All values below are estimates from a machine-learned model of what the named method would give, not calculations or measurements. Some random noise has been added.

Based on estimated DFT-HSE06, the Eb for neutral pair from neutral constituents (positive = bound) for a Ru–Mn defect pair (Ru_i–Mn_Si) in Si-I is estimated at 2.0 eV.
In the estimated DFT-r2SCAN description of the Os(0001)-on-rutile-type TiO₂(100) interface carrying 7.4e14 fluorine atoms per square centimetre (remark: not checked against measurements), the relaxed interfacial work of separation is 1.66 J m⁻².
At the estimated DFT-HSE06 level, the binding energy (positive if they attract) (between neutral defects) for a Ba_{Hf}-Mo_{Hf} pair in orthorhombic hafnium oxide HfO2 (Pca2_1) is 1.7 eV.
Based on estimated DFT-HSE06, the binding energy (positive means attraction) for neutral pair from neutral constituents for the Au(Hf)–H(O) pair in o-HfO2 (Pca21, orthorhombic) is estimated at 0.96 eV.
The dopant segregation energy that estimated DFT-r2SCAN assigns to a single vanadium interstitial at the interface of Si(111) with an overlayer of LaCu₂ (remark: an idealized interface) is about -1.39 eV.
We consider oxygen at an interstitial site at the Ti/Si(110) interface (remark: an idealized interface), for which the estimated DFT-r2SCAN best-site segregation energy (interface minus semiconductor interior) is about -1.0 eV.
Next is the defect in Si made by adding a single molybdenum interstitial to a dopant-vacancy complex of composition Be2V, where estimated DFT-HSE06 puts the trap binding energy (last interstitial only, all species neutral, positive if trapped) at 2.3 eV.
The entry for SnO₂(110) coated with Au(111), with 10.5 atoms of silicon per square nanometre at the boundary (remark: not checked against measurements) records the estimated DFT-r2SCAN interfacial work of separation as 1.5 J m⁻².
Checked the estimated DFT-r2SCAN interface segregation energy for a single tin atom replacing Si at the Si(100) face beneath a layer of V₂C (remark: an idealized interface) and got -0.47 eV.
Note on the Cr/Si(100) heterointerface hosting substitutional boron (remark: an idealized interface): interface segregation energy (lowest-energy interface site minus semiconductor bulk site) with estimated DFT-r2SCAN is about -0.4 eV.
Estimated DFT-r2SCAN predicts the best-site segregation energy for the lithium interstitial at the junction of HfGe and Si(100) (remark: an idealized interface) to be -0.7 eV.
With the estimated DFT-HSE06 functional, the binding energy (positive if they attract) (between neutral defects) for the Mo-Be pair (Mo_i–Be_Ti) in rutile (titanium dioxide) works out to about 5.7 eV.
For reference, the estimated DFT-HSE06 association energy for neutral defects (> 0 is attractive) for Mn_Si–O_N in β-Si3N4 (#176) is 4.73 eV.
With the estimated DFT-HSE06 functional, the binding energy (positive if they attract) (between neutral defects) for a defect pair of a substitutional Bi atom and a substitutional Cl atom in α-Ge works out to 1.1 eV.
For interstitial W complexed with interstitial Zn in zinc blende Si0.5Ge0.5 (F-43m, ordered alloy phase), estimated DFT-HSE06 gives the binding energy (positive if they attract) (between neutral defects) as 1.38 eV.
